Surrogate-model predictions

compound  method  remark  work of separation [J m-2]
vanadium(110)/anti-CdI2-type diniobium carbide (0001) interface  surrogate r2SCAN+rVV10  this method has passed no lab check, and failed one on pairs that react  5.2
P42/nmc Nb4O5(100) on F-43m YPtSb(110)  surrogate r2SCAN+rVV10  this method failed a lab check: work of separation  2.7
aluminum(001)/FeB-type titanium monoboride (101) interface  surrogate r2SCAN+rVV10  this method has passed no lab check, and failed one on pairs that react  3.3
P63/mmc Ru(0001) on I41md TaP(103)  surrogate r2SCAN+rVV10  -  4
hexagonal cobalt(0001)/ScNiSb(110) junction  surrogate r2SCAN+rVV10  this method failed a lab check: work of separation  2.9
Ti$_3$InN(110)/lead chloride (100) junction  surrogate r2SCAN+rVV10  this method failed a lab check: work of separation  2.3
PrHg(110)/Cr$_3$C(001) junction  surrogate r2SCAN+rVV10  -  3.1
chromium tetraboride (100)/zirconium trisulfide (001) junction  surrogate r2SCAN+rVV10  this method failed a lab check: work of separation  2.6
iron rhodium (110)/Mg$_3$Nb$_6$O$_{11}$(01$\bar{1}$2) junction  surrogate r2SCAN+rVV10  this method failed a lab check: work of separation  2.6
R3c BiAlO3(11-20) on Ia-3 Dy2O3(110)  surrogate r2SCAN+rVV10  -  2.2
InGaAs$_2$(001) [zincblende (100)]/BaMg$_2$Sb$_2$(0001) junction  surrogate r2SCAN+rVV10  -  1
C2/c Cu6Sn5(001) on C2/c SrSiO3(100)  surrogate r2SCAN+rVV10  this method failed a lab check: work of separation  0.8
Bi$_3$Se$_4$(0001)/CoSn(10$\bar{1}$0) junction  surrogate r2SCAN+rVV10  -  1.5
F-43m BAs(111)A on Fm-3m K2PtCl6(111)  surrogate r2SCAN+rVV10  -  1.1
dimolybdenum carbide (010)/SrPd$_5$(0001) junction  surrogate r2SCAN+rVV10  -  4.2
molybdenum(100)/iridium triarsenide (100) junction  surrogate r2SCAN+rVV10  this method failed a lab check: work of separation  3.8
iron rhodium (110)/thorium monophosphide (100) junction  surrogate r2SCAN+rVV10  -  2.4
Fm-3m Ag(111) on I4/mmm Sr4As2O(101)  surrogate r2SCAN+rVV10  this method failed a lab check: work of separation  1
silver(III) oxide (110)/selenium(10$\bar{1}$0) junction  surrogate r2SCAN+rVV10  -  1.5
Cmcm TaB(001) on R-3m KLaS2(10-14)  surrogate r2SCAN+rVV10  this method failed a lab check: work of separation  1.8
YGa$_2$(10$\bar{1}$1)/nickel monoaluminide (110) junction  surrogate r2SCAN+rVV10  -  2.5
ScRh$_3$(111)/zinc oxide (0001)A junction  surrogate r2SCAN+rVV10  this method failed a lab check: work of separation  2.5
I4/mmm ZrAl3(001) on C2/m NbSb2(001)  surrogate r2SCAN+rVV10  -  2.7
copper germanium telluride (121)/platinum tetrafluoride (010) junction  surrogate r2SCAN+rVV10  this method failed a lab check: work of separation  1.7